molybdenum disulfide monolayer/a-Y0.6Hf0.4O1.24P0.31 interface by ML-r2SCAN with hybrid band edges (remark: a learned potential made the glass; this method failed a lab check) => electron barrier 2.70 eV
tungsten diselenide monolayer/a-Si0.9Al0.1O1.95 interface by ML-r2SCAN with hybrid band edges (remark: a learned potential made the glass; this method failed a lab check) => electron barrier 2.22 eV
amorphous TaTmO4 on InGaAs2 by ML-r2SCAN with hybrid band edges (remark: a learned potential made the glass; this method failed a lab check; 4f levels left out) => electron barrier 2.54 eV
amorphous B0.9Si0.1O1.13N0.28 on GaN by ML-r2SCAN with hybrid band edges (remark: a learned potential made the glass; this method failed a lab check) => electron barrier 4.37 eV